Surrogate-model predictions

crystal	method	remark	work of separation [J/m²]
P63/mmc Lu(0001)/F-43m AlP(110) interface	surrogate r²SCAN+rVV10	this method failed a lab check: work of separation	2.34
P-6m2 WC(10-11)/P63mc ZnO(10-10) interface	surrogate r²SCAN+rVV10	this method failed a lab check: work of separation	2.47
P6/mmm AlB2(10-11)/P4/nmm BaHfN2(001) interface	surrogate r²SCAN+rVV10	this method failed a lab check: work of separation	0.84
F-43m CdS(110)/Fd-3m C(110) interface	surrogate r²SCAN+rVV10	-	1.14
I41md NbAs(001) on Fm-3m Ag(100)	surrogate r²SCAN+rVV10	-	2.72
P42/mnm TaO2(100)/P4/mmm NbRu(101) interface	surrogate r²SCAN+rVV10	-	2.27
C2/c VS4(11-1)/R-3m RbHoS2(10-14) interface	surrogate r²SCAN+rVV10	-	0.34
Pmmn Cu3Sn(100)/Fm-3m CeO2(110) interface	surrogate r²SCAN+rVV10	this method failed a lab check: work of separation	0.96
Cu(001)/SiO2(0001) (quartz structure) interface	surrogate r²SCAN+rVV10	this method failed a lab check: a work of adhesion's change between two substrates	0.37
R3m MoS2(0001)/P4/nmm LaOBr(001) interface	surrogate r²SCAN+rVV10	-	0.24
Pm-3m TmTl(100)/Pnma IrGe(011) interface	surrogate r²SCAN+rVV10	-	3.56
Pm-3n W(100) on Fm-3m Ba2MgWO6(100)	surrogate r²SCAN+rVV10	this method failed a lab check: work of separation	2.37
Fd-3m HfMo2(100)/P63/mmc WS2(0001) interface	surrogate r²SCAN+rVV10	this method failed a lab check: work of separation	1.45
Pnma Cr3C(010) on P213 CoSi(111)	surrogate r²SCAN+rVV10	-	5.2
Pm-3m VIr3(111) on P63/mmc Mg(0001)	surrogate r²SCAN+rVV10	-	3.28
Pm-3m MgAu(110)/Fm-3m Co2MnGa(110) interface	surrogate r²SCAN+rVV10	-	2.65
R-3m Ba3As2O8(01-15) on Pm-3m SrTiO3(100)	surrogate r²SCAN+rVV10	-	1.08
Pd(001)/TaN-terminated TaN(0001) (ε-TaN structure) interface	surrogate r²SCAN+rVV10	this method has passed no lab check, and failed one on pairs that react	2.65
Fm-3m DyH2(110)/P-31c Ti6O(0001) interface	surrogate r²SCAN+rVV10	-	2.2
Fd-3m LiGa(110)/P4/mmm FePd(101) interface	surrogate r²SCAN+rVV10	-	2.54
P-4m2 AlInP2(001) [zincblende (100)]/Pa-3 RuTe2(100) interface	surrogate r²SCAN+rVV10	-	0.69
P63/mmc NiAs(10-10) on C2/m CuAl(11-2)	surrogate r²SCAN+rVV10	-	2
P63/mmc Nb2GaC(0001)/Fm-3m YB12(111) interface	surrogate r²SCAN+rVV10	-	8.2
Cmcm NiB(111)/Fm-3m GeTe(100) interface	surrogate r²SCAN+rVV10	this method failed a lab check: work of separation	1.02